# Estimates from a network trained on simulations for known or invented materials (not first-principles results)

Within ML-r²SCAN+rVV10 on a learned potential's paths, tellurium vacancy diffusion in hexagonal Hf5Te3 (space group P6_3/mcm) (ion charge: -2, path: the easiest) is found to have an Em of 1.42 eV. Within ML-r²SCAN on a learned potential's paths, indium vacancy diffusion in tetragonal La12Y3In (space group P4/mmm) (path: the easiest) is found to have an Em of 1.73 eV. Zinc vacancy diffusion in tetragonal Zn3Si (space group P-4m2) (path: the easiest) was studied in ML-HSE06 on a learned potential's paths, where its Em equals 0.30 eV. Ag_i migration in tetragonal silver aluminium diselenide (AgAlSe2) (space group I-42d) (ion charge: 1, path: the easiest) was studied in ML-r²SCAN+rVV10 on a learned potential's paths, where its Em equals 0.02 eV.